ML-r2SCAN gives a NaInSn2(001) slab (P212121) a valence band maximum below the vacuum level of 3.8 eV. ML-r2SCAN predicts that a dilute Rh solute in Hf (Im-3m) has a ΔH_sol (elemental solute reference) of -0.8 eV. ML-r2SCAN+rVV10 predicts that La15.8Ti12.6Ge7.6O64 glass (remark: a learned potential made the glass) has a mass density of 5.2 g/cm^3. ML-r2SCAN gives Mg3CrN3 (Cmcm) (remark: without LO-TO splitting) a maximum zone-center phonon frequency (no LO-TO splitting) of 846 cm⁻¹. ML-r2SCAN+rVV10 gives bilayer AgTeBr (remark: this method failed a lab check) a work of adhesion of 0.31 J/m^2. ML-r2SCAN predicts that barium zirconium selenide (Pnma) has a lattice contribution to the thermal conductivity at 300 K (directional average, single isotope per element, r2SCAN + BTE) of 1.4 W/mK. an ML model of a dielectric-dependent hybrid + SOC predicts that the interface of La0.5Y0.5InO3 with KNbO3, coherently strained to (001)-oriented LaGaSe3 (remark: this method failed a lab check) has a barrier height for holes going from La0.5Y0.5InO3 to KNbO3 of 0.1 eV. ML-r2SCAN gives SrPd6Ge4 (P-6m2) a formation enthalpy of -0.6 eV per atom.